Calculated results with some random noise added

formula, symmetry, case, functional, remark, result
wurtzite AlN, P63mc, substitutional S on the N site and Sc occupying one Al site side by side, approximate HSE06, -, transition level above valence band (+1/0) 5.33 eV
silicon, -, Zn on Si's site next to Zn on Si's site, approximate HSE06, -, +1/0 ionization level above the VBM -0.08 eV
rock-salt MgO, -, Ga on the Mg site paired with Sc in place of one Mg atom, approximate HSE06, -, pair binding energy for a Fermi level at the conduction band's bottom 0.31 eV
W, Im-3m, "mobile interstitial B, bcc", approximate r2SCAN, -, energy barrier for diffusion (excluding formation) (in all three dimensions) 1.62 eV
zinc-blende CdTe, -, Si atom at an interstitial site in charge state 0, approximate r2SCAN, -, long-range migration barrier (in all three dimensions) 0.61 eV
zinc-blende ZnTe, -, "Co atom at an interstitial site with charge +1, unpaired electrons: 2", approximate r2SCAN, "The search reached its limit of time before it had tried every likely hop, so a lower path is likelier than usual", kinetic barrier to long-range diffusion (in all three dimensions) 0.58 eV
α-quartz SiO2, P3221, nearest-neighbor pair of magnesium on the silicon site and magnesium in place of one silicon atom, approximate HSE06, Mg_Si–Mg_Si(-3) may not be converged; Mg_Si–Mg_Si can rearrange into a lower defect, energy of the -2/-3 transition above the valence band top 4.95 eV
baddeleyite-type HfO2, -, first-neighbour pair formed by an interstitial N atom and a single N interstitial, approximate HSE06, -, 0/-1 ionization level above the VBM 3.24 eV
CaF2, Fm-3m, complex of oxygen in place of one fluorine atom and a calcium vacancy, approximate HSE06, the host may rearrange around O_F–v_Ca(-1); O_F–v_Ca can rearrange into a lower defect; the host may rearrange around v_Ca(0), binding energy for all-neutral constituents 0.81 eV
diamond (C), -, Ge_C-O_C complex, approximate HSE06, -, association energy for Ge_C(0) + O_C(0) → Ge_C–O_C(0) 1.89 eV
cuprite (Cu2O), -, zinc on the copper site paired with a missing oxygen atom, approximate HSE06, -, 0/-1 thermodynamic level below the CBM 0.24 eV
Ge, -, "0 state of interstitially diffusing O, diamond-cubic", approximate r2SCAN, At the highest saddle the closed shell isn't the lowest electronic state, migration barrier (in all three dimensions) 2.07 eV
CuAu-I ordered InGaAs2, P-4m2, "complex of tellurium replacing an arsenic atom and a vacant indium site, an ordered alloy", approximate HSE06, v_In can rearrange into a lower defect, energy released by the reaction Te_As(+1) + v_In(-2) + e⁻ → Te_As–v_In(-2) 1.35 eV
HfSiO4, I41/amd, F on O's site next to P on Si's site, approximate HSE06, some electrons of F_O–P_Si(-6) may be the host's own; F_O–P_Si(-6) may not be converged; the host may rearrange around F_O–P_Si(-6), (-4/-6) level measured from the valence band maximum 7.38 eV
zinc-blende InP, -, N at a site normally held by P paired with N on the P sublattice at nearest-neighbour distance, approximate HSE06, -, binding energy with pair and constituents neutral 0.34 eV
α-Al2O3, -, nearest-neighbour configuration of a single H interstitial and Ti on the Al sublattice, approximate HSE06, -, binding energy with pair and constituents neutral 2.63 eV